Surrogate-model predictions

{"compound": "MoGe2(001) grown on Ho(0001)", "method": "estimated r2SCAN+rVV10", "work of separation [J/m²]": 3.7}
{"compound": "Pm-3m CoGa(110) on P-3m1 PtS2(0001)", "method": "estimated r2SCAN+rVV10", "remark": "this method failed a lab check: work of separation", "work of separation [J/m²]": 0.94}